Values estimated by a neural network for real and hypothetical materials.

ML-r²SCAN gives Hf$_{6}$K$_{2}$O$_{13}$ (#12) a constant-volume specific heat capacity at 298 K of 0.306 J/(g K).
ML-r2SCAN+rVV10 gives Nd$_{4}$Pb$_{3}$S$_{8}$Se$_{4}$Tm$_{2}$ (#122) a constant-volume specific heat capacity at 298 K of 0.237 J/(g K).
ML-r²SCAN gives wurtzite-derived N$_{4}$WZn$_{3}$ a constant-volume specific heat capacity at 298 K of 0.339 J/(g K).
ML-r²SCAN gives F$_{4}$IKRb$_{2}$SeZr (#107) a constant-volume specific heat capacity at 298 K of 0.396 J/(g K).
ML-r²SCAN gives palladium dioxide (PdO$_{2}$) (#136) a constant-volume specific heat capacity at 298 K of 0.392 J/(g K).
ML-r2SCAN+U predicts that C$_{2}$MnO$_{6}$Sr$_{2}$ (#12) has a constant-volume specific heat capacity at 298 K of 0.558 J/(g K).
ML-r2SCAN+rVV10 gives In$_{2}$SeTe (#160) a constant-volume specific heat capacity at 298 K of 0.222 J/(g K).
ML-r2SCAN+rVV10 predicts that BaGa$_{4}$HgIr$_{4}$S$_{4}$ (#8) has a constant-volume specific heat capacity at 298 K of 0.212 J/(g K).